an ML model of a dielectric-dependent hybrid + spin-orbit coupling predicts that β-Al0.5In0.5GaO3/β-Al0.25In0.25Ga1.5O3 on β-Al0.5Ga1.5O3(001) (remark: this method failed a lab check) has a barrier height for holes going from the first layer to the second layer of 0.23 eV.
ML-HSE06 hybrid DFT predicts that the tetragonal Ca2FeO3F(101) surface in P4/nmm (from the bulk band edges) has an ionization potential (IP) of 5.34 eV.
ML-r²SCAN with HSE06 band edges predicts that antisite Cs on the As sublattice in monoclinic CsAsS2 in C2/m (remark: further charges may be stable) has a charge-state transition level (0/+) referenced to the VBM of 0.58 eV.
ML-r²SCAN+U predicts that tetragonal Ba3NiF7 in P4/mbm has a hole effective mass m_h* of 19.1 m_0.